The Al_Ge defect in ordered Ge₀.₂₅Si₀.₇₅ [P4̄m2, tetragonal] was studied in ML-r2SCAN with HSE06 band edges (remark: further charges may be stable), where its acceptor ionization energy (0/-) equals 0.02 eV.

the Mn₈Pt₇B(111) surface [I4/mmm, tetragonal] was studied in ML-DFT (r2SCAN), where its specific surface energy equals 1.76 J m⁻².

ordered Li₃Ta₀.₅Nb₀.₅Se₄ [F4̄3m, cubic] was studied in ML-DFT (r2SCAN), where its total (electronic + ionic) dielectric constant equals 5.20.

Within ML-r2SCAN+rVV10, Mo₈Rh [P3̄1m, trigonal] is found to have an E_form of 0.04 eV per atom.

Within ML-DFT (r2SCAN), CaRuF6 [R-3] (at 300 K) is found to have a lattice contribution to thermal conductivity in the isotopically pure limit of 1.67 W/m-K.

Within ML-DFT (r2SCAN), WPd₃Pt₄ [I4/mmm, tetragonal] is found to have a shear modulus of 90 GPa.

Within ML-DFT (r2SCAN), a W₂B contact to SiGe(001) is found to have an interface energy per unit area of 1.77 J m⁻².

Within an ML model of the study of adsorption in HSE06+D4 (starting from r2SCAN+rVV10's structures), the (211) surface of Co3Zn [Pm-3n] is found to have a CO adsorption energy (HSE06+D4) of -1.94 eV.